Estimates for ideal, clean interfaces

- zirconium(10$\bar{1}$1) [P6$_3$/mmc]/molybdenum dioxide (101) [P4$_2$/mnm] junction: ML-estimated r2SCAN+rVV10 work of separation 4.2 J/m²
- P42/nmc Nb4O5(101) on I4/mmm TaNi2(110): ML-estimated r2SCAN+rVV10 work of separation 2.7 J/m²
- TbHg(111) [Pm$\bar{3}$m]/MgAu(111) [Pm$\bar{3}$m] junction: ML-estimated r2SCAN+rVV10 work of separation 2.3 J/m²
- Pm-3n V3Sn(111) on R-3m NaErS2(0001): ML-estimated r2SCAN+rVV10 (remark: this method failed a lab check: work of separation) work of separation 1.2 J/m²
- Fm-3m Al(100) on I41md TaP(101): ML-estimated r2SCAN+rVV10 work of separation 2.6 J/m²
- iridium(001)/Ti-terminated pentatitanium trisilicide (0001): ML-estimated r2SCAN+rVV10 (remark: this method has passed no lab check, and failed one on pairs that react) work of separation 5.4 J/m²
- tantalum carbide (100) [Fm$\bar{3}$m]/BaPd(111) [Cmcm] junction: ML-estimated r2SCAN+rVV10 work of separation 1.4 J/m²
- thorium tetrachloride (001) [I4$_1$/amd]/cadmium sulfide (110) [F$\bar{4}$3m] junction: ML-estimated r2SCAN+rVV10 work of separation 0.2 J/m²
- manganese aluminum (201) [P4/mmm]/yttrium tantalate (001) [P2/c] junction: ML-estimated r2SCAN+rVV10 (remark: this method failed a lab check: work of separation) work of separation 1.3 J/m²
- cadmium(0001)/B-terminated magnesium diboride (10$\bar{1}$4): ML-estimated r2SCAN+rVV10 (remark: this method has passed no lab check, and failed one on pairs that react) work of separation 1.2 J/m²
- zirconium monotelluride (10$\bar{1}$1) [P$\bar{6}$m2]/calcium orthovanadate (100) [C2/m] junction: ML-estimated r2SCAN+rVV10 (remark: this method failed a lab check: work of separation) work of separation 1.7 J/m²
- indium nitride (11$\bar{2}$0) [P6$_3$mc]/zinc gallate (100) [Fd$\bar{3}$m] junction: ML-estimated r2SCAN+rVV10 work of separation 2.7 J/m²
- BaMoO$_3$(110) [Pm$\bar{3}$m]/sodium chloride (100) [Fm$\bar{3}$m] junction: ML-estimated r2SCAN+rVV10 (remark: this method failed a lab check: work of separation) work of separation 0.5 J/m²
- Pd$_2$Ge(11$\bar{2}$1) [P$\bar{6}$2m]/cobalt triantimonide (110) [Im$\bar{3}$] junction: ML-estimated r2SCAN+rVV10 (remark: this method failed a lab check: work of separation) work of separation 2.1 J/m²
- magnesium(0001)/potassium chloride (110): ML-estimated r2SCAN+rVV10 (remark: this method failed a lab check: a work of adhesion's change between two substrates) work of separation 0.3 J/m²
- LiZn(100) [Fd$\bar{3}$m]/tantalum carbide (100) [Fm$\bar{3}$m] junction: ML-estimated r2SCAN+rVV10 work of separation 2.2 J/m²
- silica(001) [P4$_1$2$_1$2]/boron(01$\bar{1}$2) [R$\bar{3}$m] junction: ML-estimated r2SCAN+rVV10 work of separation 3.6 J/m²
- LuIr$_2$(100) [Fd$\bar{3}$m]/bismuth iridate (111) [Fd$\bar{3}$m] junction: ML-estimated r2SCAN+rVV10 work of separation 3 J/m²
- IrGe(001) [Pnma]/molybdenum dioxide (100) [P4$_2$/mnm] junction: ML-estimated r2SCAN+rVV10 work of separation 1 J/m²
- rhenium(10$\bar{1}$0) [P6$_3$/mmc]/germanium(100) [Fd$\bar{3}$m] junction: ML-estimated r2SCAN+rVV10 (remark: this method failed a lab check: work of separation) work of separation 3.1 J/m²
- P63/mmc Re(10-10) on I4/mmm HfH2(101): ML-estimated r2SCAN+rVV10 work of separation 3.9 J/m²
- I4/mcm Ta2Ni(110) on I4/mmm Th2N2Te(102): ML-estimated r2SCAN+rVV10 (remark: this method failed a lab check: work of separation) work of separation 2.5 J/m²
- MgAu(111) [Pm$\bar{3}$m]/copper indium sulfide (110) [I$\bar{4}$2d] junction: ML-estimated r2SCAN+rVV10 (remark: this method failed a lab check: work of separation) work of separation 1.3 J/m²
- LaRu$_2$(100) [Fd$\bar{3}$m]/strontium bismuth tantalate (100) [Cmc2$_1$] junction: ML-estimated r2SCAN+rVV10 (remark: this method failed a lab check: work of separation) work of separation 2.7 J/m²
- Mo$_3$Ge(111) [Pm$\bar{3}$n]/calcium fluoride (111) [Fm$\bar{3}$m] junction: ML-estimated r2SCAN+rVV10 (remark: this method failed a lab check: work of separation) work of separation 1.4 J/m²
- PdCu$_3$(111) [Pm$\bar{3}$m]/PrMg$_2$(111) [Fd$\bar{3}$m] junction: ML-estimated r2SCAN+rVV10 work of separation 2.6 J/m²
- platinum(110) [Fm$\bar{3}$m]/HgIn(01$\bar{1}$2) [R$\bar{3}$m] junction: ML-estimated r2SCAN+rVV10 work of separation 3.4 J/m²
- calcium(001)/Mo-terminated trimolybdenum silicide (110): ML-estimated r2SCAN+rVV10 (remark: this method has passed no lab check, and failed one on pairs that react) work of separation 2.3 J/m²
- YPd$_3$(100) [Pm$\bar{3}$m]/thorium monophosphide (100) [Fm$\bar{3}$m] junction: ML-estimated r2SCAN+rVV10 work of separation 3.1 J/m²
- Fm-3m ScSe(100) on Fm-3m LaSe(100): ML-estimated r2SCAN+rVV10 work of separation 0.6 J/m²
- Ir(001) on ZnF2(100) (rutile structure): ML-estimated r2SCAN+rVV10 (remark: this method has passed no lab check, and failed one on pairs that react) work of separation 0.9 J/m²
- V$_3$Ge(100) [Pm$\bar{3}$n]/ruthenium aluminide (100) [Pm$\bar{3}$m] junction: ML-estimated r2SCAN+rVV10 work of separation 5.9 J/m²